Estimates, from a fitted model

Columns: ML-estimated band gap E_g [electron volts]; ML-estimated Debye θ [kelvins]
Zn7InS6Cl5 3.00 246
Nd3Cr2Mo2Br3O12 2.28 299
Ag0.94Na0.06Cl 3.16 154
Rb2Hg3Te4 1.59 116
Tb0.03Bi0.97VO4 2.57 309
In2SeS6 2.07 220
La0.17Co3.76Rh0.24Sb11.64 (space group Im-3) 0.21 307
Tl2Cu3Se5.9P0.1O18 2.67 260